Machine-learning estimates, not calculations

Fe(110) on WO2(100) (tugarinovite structure) | ML-predicted r²SCAN+rVV10 (remark: this method has passed no lab check, and failed one on pairs that react) | separation work 2.57 J/m^2
RuAl(110) on Si-terminated Mo5Si3(110) | ML-predicted r²SCAN+rVV10 (remark: this method has passed no lab check, and failed one on pairs that react) | separation work 3.96 J/m^2
orthorhombic ScGe(111) on hexagonal Hf(0001) | ML-predicted r²SCAN+rVV10 | ideal work of separation (W_sep) 3.12 J/m^2
hexagonal ScB2(10-11) on orthorhombic Pd3S(001) | ML-predicted r²SCAN+rVV10 | ideal work of separation (W_sep) 3.31 J/m^2
anti-ThCr2Si2-type Gd2BiO2(103) on trigonal Mg3Sb2(0001) | ML-predicted r²SCAN+rVV10 (remark: this method failed a lab check: work of separation) | ideal work of separation (W_sep) 1.09 J/m^2
P21/m ZrTe3(001) on P-3m1 HfS2(0001) | ML-predicted r²SCAN+rVV10 (remark: this method failed a lab check: work of separation) | ideal work of separation (W_sep) 0.26 J/m^2
rhombohedral PtTe(0001) on WC-type ZrTe(11-20) | ML-predicted r²SCAN+rVV10 | ideal work of separation (W_sep) 1.18 J/m^2
tetragonal CuAl2(101) on orthorhombic BaCO3(001) | ML-predicted r²SCAN+rVV10 (remark: this method failed a lab check: work of separation) | ideal work of separation (W_sep) 0.49 J/m^2
hexagonal Ti2InN(0001) on trigonal CaZn2P2(0001) | ML-predicted r²SCAN+rVV10 (remark: this method failed a lab check: work of separation) | ideal work of separation (W_sep) 2.89 J/m^2
cubic ScPd3(111) on face-centered cubic Au(111) | ML-predicted r²SCAN+rVV10 | ideal work of separation (W_sep) 3.2 J/m^2
cubic MgPd(110) on tetragonal Sn(110) | ML-predicted r²SCAN+rVV10 | ideal work of separation (W_sep) 1.82 J/m^2
cubic YIr2(100) on CsCl-type TbMg(100) | ML-predicted r²SCAN+rVV10 | ideal work of separation (W_sep) 3.94 J/m^2